Estimated by a model fitted to DFT

Task: estimate the ML-r2SCAN+rVV10 result for I4/mmm TiAl3(112) on Fm-3m LaH2(110).
Answer: interfacial work of separation 1.33 J/m2

Q: What does ML-r2SCAN+rVV10 give for Ag (100)/Hf₅Al₃N (101̄0)?
A: The interfacial work of separation is 2.57 J/m2.

Q: What does ML-r2SCAN+rVV10 give for MoP (0001)/RuO₂ (101)?
A: The interfacial work of separation is 4.45 J/m2.

Task: estimate the ML-r2SCAN+rVV10 result for Cu₃Au (111) on a Mo₅Si₃ (101) (W5Si3 structure) substrate (remark: this method has passed no lab check, and failed one on pairs that react).
Answer: interfacial work of separation 3.27 J/m2

Task: estimate the ML-r2SCAN+rVV10 result for VN (100)/Pb (100).
Answer: interfacial work of separation 0.8 J/m2

Q: What does ML-r2SCAN+rVV10 give for GaSb (110)/CsH (110)?
A: The interfacial work of separation is 1.06 J/m2.

Q: What does ML-r2SCAN+rVV10 give for Ni (110)/V₃Sb (111)?
A: The interfacial work of separation is 4.94 J/m2.

Q: What does ML-r2SCAN+rVV10 give for P-4m2 Ga2AsP(001) [zincblende (100)] on Fm-3m Na2S(111)?
A: The interfacial work of separation is 0.66 J/m2.

Task: estimate the ML-r2SCAN+rVV10 result for IrO₂ (100)/Sr₂Nb₅O₉ (001).
Answer: interfacial work of separation 2.44 J/m2

Task: estimate the ML-r2SCAN+rVV10 result for Gd₂BiO₂ (001)/Er₂O₂Se (011̄1) (remark: this method failed a lab check: work of separation).
Answer: interfacial work of separation 1.69 J/m2

Q: What does ML-r2SCAN+rVV10 give for P4/mmm PdHg(101) on I4/mmm La2BiO2(103)?
A: The interfacial work of separation is 1.15 J/m2.

Q: What does ML-r2SCAN+rVV10 give for Nb₄N₅ (100)/BaNb₂O₆ (001) (remark: this method failed a lab check: work of separation)?
A: The interfacial work of separation is 1.76 J/m2.

Task: estimate the ML-r2SCAN+rVV10 result for ScS (100)/ZrNi₃ (101̄0).
Answer: interfacial work of separation 2.28 J/m2

Task: estimate the ML-r2SCAN+rVV10 result for TbTe (100)/Cs₂P₃ (111) (remark: this method failed a lab check: work of separation).
Answer: interfacial work of separation 0.42 J/m2

Q: What does ML-r2SCAN+rVV10 give for I-42m Cu2ZnGeSe4(001) on P3m1 CuScS2(11-20)?
A: The interfacial work of separation is 0.56 J/m2.

Q: What does ML-r2SCAN+rVV10 give for CoSi (100)/BeO (101̄0) (remark: this method failed a lab check: work of separation)?
A: The interfacial work of separation is 0.9 J/m2.